Estimates for ideal, clean interfaces

Task: estimate the ML-r2SCAN+rVV10 result for Pm-3m Cu3Au(100) on Im-3m tungsten(110).
Answer: work of separation per unit area 4.72 J/m²

Q: What does ML-r2SCAN+rVV10 give for Fd-3m HfW2(111) on P2_1/m Ir4Si5(001)?
A: The work of separation per unit area is 4.6 J/m².

Q: What does ML-r2SCAN+rVV10 give for P4/mmm FeNi(001) on Pnma strontium carbonate (101) (remark: this method failed a lab check: work of separation)?
A: The work of separation per unit area is 0.54 J/m².

Q: What does ML-r2SCAN+rVV10 give for Fd-3m ScNi2(111) on Pm-3m PrMg(111)?
A: The work of separation per unit area is 2.79 J/m².

Q: What does ML-r2SCAN+rVV10 give for R-3c Ni3C(10-14) on Pm-3m RbGeI3(110) (remark: this method failed a lab check: work of separation)?
A: The work of separation per unit area is 1.71 J/m².

Task: estimate the ML-r2SCAN+rVV10 result for Fm-3m ScSe(100) on Pm-3m ScF3(110) (remark: this method failed a lab check: work of separation).
Answer: work of separation per unit area 0.76 J/m²

Q: What does ML-r2SCAN+rVV10 give for P4/nmm AcOCl(001) on P63/mmc CaIn2P2(10-10)?
A: The work of separation per unit area is 0.2 J/m².

Task: estimate the ML-r2SCAN+rVV10 result for P2_1/c molybdenum dioxide (10-1) on Pnma palladium monogermanide (011).
Answer: work of separation per unit area 0.96 J/m²

Task: estimate the ML-r2SCAN+rVV10 result for Im-3m cesium(100) on Fm-3m tantalum nitride (100).
Answer: work of separation per unit area 0.44 J/m²

Q: What does ML-r2SCAN+rVV10 give for I4/mmm In(101) on F-43m GaP(111)A (remark: this method failed a lab check: work of separation)?
A: The work of separation per unit area is 1.27 J/m².

Task: estimate the ML-r2SCAN+rVV10 result for I41md NbAs(001) on Fm-3m K2Se(110) (remark: this method failed a lab check: work of separation).
Answer: work of separation per unit area 0.96 J/m²

Task: estimate the ML-r2SCAN+rVV10 result for Cmcm calcium sulfate (001) on P-3m1 SrZn2P2(0001).
Answer: work of separation per unit area 0.37 J/m²

Q: What does ML-r2SCAN+rVV10 give for Pm-3m NdZn(100) on Fd-3m calcium pyroniobate (110) (remark: this method failed a lab check: work of separation)?
A: The work of separation per unit area is 1.7 J/m².

Q: What does ML-r2SCAN+rVV10 give for Fm-3m thorium mononitride (100) on I4_1md niobium phosphide (001)?
A: The work of separation per unit area is 2.61 J/m².

Q: What does ML-r2SCAN+rVV10 give for Pm-3m TiRu(100) on I4/mcm W2B(001)?
A: The work of separation per unit area is 5.38 J/m².

Q: What does ML-r2SCAN+rVV10 give for Ag(111) on BeO(11−20) (wurtzite structure) (remark: this method failed a lab check: a work of adhesion's change between two substrates)?
A: The interface separation energy is 0.51 J/m².

Task: estimate the ML-r2SCAN+rVV10 result for Pm-3m FeCo(110) on Fm-3m lead(110).
Answer: work of separation per unit area 2.05 J/m²

Q: What does ML-r2SCAN+rVV10 give for P63/mmc Tl(0001) on P63/mcm Ti5Si3(10-11)?
A: The work of separation per unit area is 1.81 J/m².

Task: estimate the ML-r2SCAN+rVV10 result for Fm-3m thorium mononitride (100) on Fd-3m YNi2(111).
Answer: work of separation per unit area 2.23 J/m²

Q: What does ML-r2SCAN+rVV10 give for Pm-3m HoHg(111) on Pmmn Cu3Al(100)?
A: The work of separation per unit area is 2.49 J/m².

Task: estimate the ML-r2SCAN+rVV10 result for I4_1md tantalum arsenide (101) on I-43d Cu15Si4(110).
Answer: work of separation per unit area 2.89 J/m²

Q: What does ML-r2SCAN+rVV10 give for I-42d AgGaTe2(110) on R-3m Al4C3(0001)?
A: The work of separation per unit area is 0.34 J/m².

Task: estimate the ML-r2SCAN+rVV10 result for C2/m Y2Si2O7(110) on P4/nmm LaOF(101).
Answer: work of separation per unit area 1.36 J/m²

Q: What does ML-r2SCAN+rVV10 give for Fm-3m vanadium nitride (100) on P6/mmm tantalum diboride (10-12)?
A: The work of separation per unit area is 2.87 J/m².

Task: estimate the ML-r2SCAN+rVV10 result for I4/mmm protactinium(101) on F-43m cadmium sulfide (110) (remark: this method failed a lab check: work of separation).
Answer: work of separation per unit area 2.37 J/m²

Task: estimate the ML-r2SCAN+rVV10 result for Fm-3m Co2MnGa(100) on Pnma barium hydride (001) (remark: this method failed a lab check: work of separation).
Answer: work of separation per unit area 1.73 J/m²

Task: estimate the ML-r2SCAN+rVV10 result for Im-3m vanadium(100) on I4/mcm pentamolybdenum trisilicide (110).
Answer: work of separation per unit area 4.45 J/m²

Q: What does ML-r2SCAN+rVV10 give for Pm-3m AuZn(110) on P4_2/mnm titanium dioxide (110) (remark: this method failed a lab check: work of separation)?
A: The work of separation per unit area is 0.85 J/m².

Task: estimate the ML-r2SCAN+rVV10 result for Pbcn W2C(010) on Cmcm YGe3(010).
Answer: work of separation per unit area 3.39 J/m²

Q: What does ML-r2SCAN+rVV10 give for Pbcn dimolybdenum carbide (010) on P4/mmm MnPd(110)?
A: The work of separation per unit area is 3.44 J/m².

Q: What does ML-r2SCAN+rVV10 give for F-43m NdPdBi(110) on P3_221 silica(10-11)?
A: The work of separation per unit area is 2.19 J/m².

Task: estimate the ML-r2SCAN+rVV10 result for P6_3mc zinc sulfide (0001)B on P6_3/mmc Zr2N2S(0001).
Answer: work of separation per unit area 0.55 J/m²